Task: estimate the ML-r²SCAN+rVV10 result for a film of TiAl (101) [P4/mmm] on Ba3As14 (010) [P21/c] (remark: this method failed a lab check).
Answer: W_sep 2.0 J/m^2

Q: What does ML-r²SCAN+rVV10 give for a film of GaAs (110) [F-43m] on Rb2S (111) [Fm-3m] (remark: this method failed a lab check)?
A: The W_sep is 0.2 J/m^2.

Q: What does ML-r²SCAN+rVV10 give for Pnma PtGe(011) on Cm ScAl3N4(010) [wurtzite (11-20)] (remark: this method failed a lab check)?
A: The W_sep is 1.5 J/m^2.

Task: estimate the ML-r²SCAN+rVV10 result for a film of NiSi2 (111) [Fm-3m] on La2O3 (110) [Ia-3] (remark: this method failed a lab check).
Answer: W_sep 1.5 J/m^2